Properties predicted by machine learning for real and hypothetical materials (not calculations):

Compound  Space group  System  Functional  Surface energy [J/m²]
monoclinic Pt6Bi5  P2_1/m, #11  (102) surface plane  ML-r2SCAN meta-GGA  0.66
orthorhombic MgZr5Zn6  Pmmn, #59  (010) surface plane  ML-r2SCAN meta-GGA  1.62
tetragonal Ga2PBr3  I-42d, #122  (211) surface plane  ML-r2SCAN meta-GGA  0.29
triclinic Lu5GaS9  P-1, #2  (001) surface plane  ML-r²SCAN+rVV10  0.68
rhombohedral Nb2VB6  R-3m, #166  (01-12) surface plane  ML-r2SCAN meta-GGA  2.75
orthorhombic CaCl2·2H2O  C222_1, #20  (100) surface plane  ML-r²SCAN+rVV10  0.34
cubic Ti3Bi  Pm-3n, #223  (110) surface plane  ML-r2SCAN meta-GGA  1.45
tetragonal Co4Be3Ge  P4/mmm, #123  (102) surface plane  ML-r2SCAN meta-GGA  2.63
Mg4IrAl  I422  (111) surface  ML-r2SCAN meta-GGA  1.08
rhombohedral Sc3AlGeMo4C2  R3, #146  (0001) surface plane  ML-GGA-PBEsol  2.06
orthorhombic Y3SnS2  Immm, #71  (105) surface plane  ML-r2SCAN meta-GGA  0.74
triclinic Ra3In2O6  P1, #1  (10-1) surface plane  ML-r2SCAN meta-GGA  0.71
Ba4CeRh3O12  C2/m  (11-1) surface  ML-r2SCAN meta-GGA  0.94
orthorhombic HfTa3Ni2  Fmm2, #42  (110) surface plane  ML-r2SCAN meta-GGA  2.66
monoclinic rubidium molybdate  -  (40-1) surface plane  ML-r²SCAN+rVV10  0.34
hexagonal Ti9Cr7Se9  P-6m2, #187  (11-20) surface plane  ML-DFT-LDA  1.40